Compound & Functional & Remark & Electron barrier from the first layer into the second [eV] \\
\hline
β-In0.5Ga1.5O3–β-Al0.75Ga1.25O3 heterointerface grown on β-AlGaO3(010) & an ML model of a dielectric-dependent hybrid+SOC & this method failed a lab check & 1.42 \\
β-Al0.75In0.5Ga0.75O3–β-Ga2O3 heterointerface grown on β-Al0.25In0.25Ga1.5O3(001) & an ML model of a dielectric-dependent hybrid+SOC & this method failed a lab check & -0.11 \\
La0.5Y0.5GaO3–CaZrO3 heterointerface grown on Ca0.5Pb0.5SnO3(001) & an ML model of a dielectric-dependent hybrid+SOC & this method failed a lab check & 0.11 \\
Sr0.5Ca0.5SnO3–Sr0.5Pb0.5ZrO3 heterointerface grown on BaZrO3(001) & an ML model of a dielectric-dependent hybrid+SOC & this method failed a lab check & 1.76 \\
β-Sc0.25Ga1.75O3–β-Al0.5In0.5GaO3 heterointerface grown on β-Al1.25Ga0.75O3(−201) & an ML model of a dielectric-dependent hybrid+SOC & this method failed a lab check & -0.26 \\
Na0.5Ag0.5SbO3–NaTaO3 heterointerface grown on KTaO3(001) & an ML model of a dielectric-dependent hybrid+SOC & this method failed a lab check & 2.05 \\
PbZrO3–KTaO3 heterointerface grown on Ba0.5Sr0.5Zr0.25Sn0.75O3(001) & an ML model of a dielectric-dependent hybrid+SOC & this method failed a lab check & -0.64 \\
Ba0.5Ca0.5HfO3/KNbO3 on LaScO3(001) & an ML model of a dielectric-dependent hybrid+SOC & this method failed a lab check & -2.67 \\
KTaO3–PbHf0.25Sn0.75O3 heterointerface grown on CaZr0.75Hf0.25O3(001) & an ML model of a dielectric-dependent hybrid+SOC & this method failed a lab check & 0.32 \\
β-Al1.25In0.25Ga0.5O3/β-In0.25Ga1.75O3 on β-Al0.5Ga1.5O3(010) & an ML model of a dielectric-dependent hybrid+SOC & this method failed a lab check & -1.01 \\
β-Al0.5In0.25Ga1.25O3–β-AlGaO3 heterointerface grown on β-Al0.5Ga1.5O3(010) & an ML model of a dielectric-dependent hybrid+SOC & this method failed a lab check & 0.92 \\
K0.5Na0.5SbO3/KNbO3 on Ba0.5Sr0.5ZrO3(001) & an ML model of a dielectric-dependent hybrid+SOC & this method failed a lab check & 1.29 \\
β-Al1.5Ga0.5O3–β-Al0.75In0.25GaO3 heterointerface grown on β-AlGaO3(−201) & an ML model of a dielectric-dependent hybrid+SOC & this method failed a lab check & -0.78 \\
SrHfO3–LaScO3 heterointerface grown on Pb0.5Ba0.5HfO3(001) & an ML model of a dielectric-dependent hybrid+SOC & this method failed a lab check & 0.14 \\
LaAl0.5In0.5O3/SrHfO3 on Ba0.5Pb0.5TiO3(001) & an ML model of a dielectric-dependent hybrid+SOC & this method failed a lab check & -0.35 \\
β-AlIn0.5Ga0.5O3–β-Al0.5Ga1.5O3 heterointerface grown on β-Al0.25Ga1.75O3(010) & an ML model of a dielectric-dependent hybrid+SOC & this method failed a lab check & 0.49 \\
KTa0.5Sb0.5O3/AgTaO3 on BiAl0.75Sc0.25O3(001) & an ML model of a dielectric-dependent hybrid+SOC & this method failed a lab check & -1.07 \\
β-Al0.5In0.5GaO3/β-Al0.5Ga1.5O3 on β-Ga2O3(001) & an ML model of a dielectric-dependent hybrid+SOC & this method failed a lab check & 0.41 \\
LaAl0.5In0.5O3–KTa0.5Sb0.5O3 heterointerface grown on NdScO3(001) & an ML model of a dielectric-dependent hybrid+SOC & this method failed a lab check & -1.68 \\
KTaO3–BaSn0.5Ge0.5O3 heterointerface grown on PrScO3(001) & an ML model of a dielectric-dependent hybrid+SOC & this method failed a lab check & -1.67 \\
KTa0.75Sb0.25O3–LaGa0.75Sc0.25O3 heterointerface grown on YInO3(001) & an ML model of a dielectric-dependent hybrid+SOC & this method failed a lab check & 2.53 \\
BiGa0.75Sc0.25O3–Na0.5Ag0.5TaO3 heterointerface grown on KTaO3(001) & an ML model of a dielectric-dependent hybrid+SOC & this method failed a lab check & -0.14 \\
AgNbO3/BaSn0.5Ge0.5O3 on KTa0.5Nb0.5O3(001) & an ML model of a dielectric-dependent hybrid+SOC & this method failed a lab check & -1.09 \\
NaSbO3–KTaO3 heterointerface grown on LaAlO3(001) & an ML model of a dielectric-dependent hybrid+SOC & this method failed a lab check & 0.59 \\
Y0.5Bi0.5ScO3/PbSnO3 on SrGeO3(001) & an ML model of a dielectric-dependent hybrid+SOC & this method failed a lab check & -1.39 \\
β-Al1.25Ga0.75O3–β-Al0.75In0.25GaO3 heterointerface grown on β-Ga2O3(−201) & an ML model of a dielectric-dependent hybrid+SOC & this method failed a lab check & -0.50 \\
β-Al1.5In0.5O3/β-Ga2O3 on β-AlGaO3(−201) & an ML model of a dielectric-dependent hybrid+SOC & this method failed a lab check & -0.93 \\
SrHfO3–SrZr0.25Sn0.75O3 heterointerface grown on BaSn0.75Ge0.25O3(001) & an ML model of a dielectric-dependent hybrid+SOC & this method failed a lab check & -1.12 \\
Ba0.5Sr0.5ZrO3–PbZrO3 heterointerface grown on PbHfO3(001) & an ML model of a dielectric-dependent hybrid+SOC & this method failed a lab check & -0.87 \\
β-Al0.75Ga1.25O3–β-Al1.25Ga0.75O3 heterointerface grown on β-Al1.25Ga0.75O3(001) & an ML model of a dielectric-dependent hybrid+SOC & this method failed a lab check & 0.52 \\
SrHf0.5Ti0.5O3–K0.5Na0.5TaO3 heterointerface grown on KTaO3(001) & an ML model of a dielectric-dependent hybrid+SOC & this method failed a lab check & -0.82 \\
Ca0.5Pb0.5TiO3–CaHfO3 heterointerface grown on SrTiO3(001) & an ML model of a dielectric-dependent hybrid+SOC & this method failed a lab check & 2.70 \\